- Al (space group Fm-3m), dilute Y solute: ML-r²SCAN enthalpy of solution from the pure element -0.67 eV
- Ir host with Pb solute at T = 450 K: ML-r²SCAN ΔG_seg at grain boundaries -1.33 eV
- TiRe on H-terminated diamond(111): ML-r2SCAN with HSE06 band edges (remark: this method failed a lab check) φBn 4.62 eV
- I4/mmm WSi2(001)/I-42m Zr3GeO8(101) interface: ML-r2SCAN+rVV10 with HSE06 band edges (remark: this method failed a lab check) φBn 1.38 eV